FeNi(101) on GdNbO4(110), lattice match 2
functional: ML-r2SCAN+rVV10 with HSE06 band edges
remark: this method failed a lab check; 4f levels left out
electron barrier: 1.7 eV

cubic ZrO2(111)/GeS(001) heterostructure
functional: ML-r2SCAN+rVV10 with HSE06 band edges
valence offset (film less substrate): -2.7 eV